Estimated by a model fitted to DFT

[ML-predicted HSE06 hybrid DFT] Ge, complex formed by substitutional Mg and C in an interstitial position: binding energy (positive if they attract) (Mg_Ge(-2) + C_i(+1) + h⁺ → Mg_Ge–C_i(0)) = 1.5 eV
[ML-HSE06 hybrid DFT] α-quartz GeO2, complex formed by Ge-site Ti and Be in an interstitial position: binding energy (positive if they attract) (Ti_Ge(0) + Be_i(0) → Ti_Ge–Be_i(0)) = 0.44 eV